Machine-learning estimates, not calculations

At the surrogate r²SCAN+rVV10 level, cubic Ba3SnO(100)/hexagonal TiB2(0001) shows a work of separation of 2.3 J/m². According to surrogate r²SCAN+rVV10, Pm-3m LaB6(111) on Pnnm FeAs2(010) (remark: this method failed a lab check: work of separation) has a work of separation of 1.5 J/m². At the surrogate r²SCAN+rVV10 level, tetragonal MgF2(110)/rhombohedral BaSiF6(11-20) shows a work of separation of 0.4 J/m². According to surrogate r²SCAN+rVV10, hexagonal MoSe2(0001)/cubic PbSe(111) has a work of separation of 0.3 J/m². At the surrogate r²SCAN+rVV10 level, L21 Co2MnGe(110)/cubic SrHg(110) shows a work of separation of 2.3 J/m². At the surrogate r²SCAN+rVV10 level, P63/mmc Co(0001) on I4/mcm TiSb2(101) shows a work of separation of 2.9 J/m². According to surrogate r²SCAN+rVV10, the Ir(111)–TiSi-terminated Ti5Si3(0001) interface (remark: this method has passed no lab check, and failed one on pairs that react) has a work of separation of 5.2 J/m². At the surrogate r²SCAN+rVV10 level, Nb(110) on CoSi(001) (FeSi structure) (remark: this method has passed no lab check, and failed one on pairs that react) shows a work of separation of 4.3 J/m². At the surrogate r²SCAN+rVV10 level, tetragonal Ti5Si4(100)/rhombohedral As(0001) shows a work of separation of 2 J/m². According to surrogate r²SCAN+rVV10, the Ba(110)–MoSi-terminated Mo3Si(001) interface (remark: this method has passed no lab check, and failed one on pairs that react) has a work of separation of 2 J/m². At the surrogate r²SCAN+rVV10 level, I4/mmm WSi2(101) on I4/mmm HfH2(112) shows a work of separation of 2.7 J/m². At the surrogate r²SCAN+rVV10 level, cubic CoSi2(110)/L12 TmIn3(110) shows a work of separation of 2.3 J/m².